Q: What does ML-r2SCAN+rVV10 give for Cs2TaI2Br4 in P21, #4?
A: The predicted band gap with spin-orbit coupling is 0.24 eV.